Predictions of a model fitted to DFT for known or invented materials (not first-principles results).

Within ML-r2SCAN, trigonal RuPt2 (P-3m1) is found to have an ωp of 7.41 eV.

Within ML-r2SCAN, Ca3Ga2Si3 (Cmcm) is found to have an ωp of 2.69 eV.

tetragonal V2NiRh9 (P4/mmm) was studied in ML-r2SCAN, where its ωp equals 4.74 eV.

Within ML-r2SCAN, from the Fermi surface, monoclinic CoNi5Rh4 (C2/m) is found to have a ⟨ħω_p⟩ of 5.16 eV.

Within ML-r2SCAN+rVV10, monoclinic Ba10ZnGaTe2Ru (Pm) is found to have an ωp of 1.03 eV.

tetragonal V5W2Fe (I4/mmm) was studied in ML-r2SCAN, where its ωp equals 5.01 eV.

cubic LiBe13 (Fm-3c) was studied in ML-r2SCAN, where its ωp equals 3.98 eV.

orthorhombic Ba3IrAg (Cmcm) was studied in ML-r2SCAN+rVV10, where its ωp equals 2.26 eV.

monoclinic SrMn2PtTe6 (Pm) was studied in ML-r2SCAN, where its ωp equals 2.16 eV.

Within ML-r2SCAN, Hf5Ru4Pd (P4/mmm) is found to have an ωp of 3.74 eV.

Within ML-r2SCAN, monoclinic La5Y5Sc2 (C2/m) is found to have an ωp of 2.02 eV.

tetragonal CrFe3Pt12 (P4/mmm) was studied in ML-r2SCAN, where its ωp equals 4.26 eV.

monoclinic ordered LaZrAl0.5Ga0.5C (C2/m) was studied in ML-r2SCAN, where its ωp equals 2.74 eV.

rhombohedral La8Sn3MgTe4 (R-3m) was studied in ML-r2SCAN+rVV10, where its ωp equals 1.89 eV.

monoclinic Y6GeSe2S3 (C2/m) was studied in ML-r2SCAN, where its ωp equals 4.08 eV.

tetragonal Ca5Mg4Sb (P4/mmm) was studied in ML-r2SCAN, where its ωp equals 4.17 eV.

Within ML-r2SCAN, LaRh2Ag5 (Pbam) is found to have an ωp of 3.36 eV.

monoclinic La3Ni3Ru (C2/m) was studied in ML-r2SCAN, from the Fermi surface, where its ⟨ħω_p⟩ equals 2.19 eV.

Within ML-r2SCAN, hexagonal Sc5TiAg4 (P63/mcm) is found to have an ωp of 2.50 eV.

Within ML-r2SCAN, orthorhombic VMo2Sn6 (C222) is found to have an ωp of 1.91 eV.

cubic GdPdCu4 (F-43m) was studied in ML-r2SCAN, where its ωp equals 4.11 eV.

Within ML-r2SCAN, tetragonal Zr3Ge (P42/n) is found to have an ωp of 1.64 eV.

tetragonal Nb2RhTi (P4/mmm) was studied in ML-r2SCAN, where its ωp equals 5.06 eV.

cubic La12Ni6Ge (Im-3) was studied in ML-r2SCAN, where its ωp equals 1.99 eV.